# ML estimates for known or invented materials (not simulated directly)

| Compound | Symmetry | Method | Result |
|---|---|---|---|
| MoSi2/AlSb(110) interface | - | ML-DFT-r2SCAN | interface energy 1.8 J/m² |
| RbIn(SO4)2 | C2/m | ML-DFT-r2SCAN | hole effective mass 4 m0 |